# Predictions of a model fitted to DFT for real and hypothetical materials (not first-principles results)

We ran ML-r2SCAN on amorphous SiO2/HfO2 with an oxide layer of P, at 10.9×10¹⁴ cations/cm² (remark: a learned potential made the glass; this method failed a lab check; the HfO2 is largely crystalline) and found that its threshold voltage shift is -0.478 V.
When amorphous Al67Sc21P12 oxide is calculated with ML-r2SCAN with HSE06's shift (remark: a learned potential made the glass; this method failed a lab check), the estimated Tauc optical gap is 6.08 eV.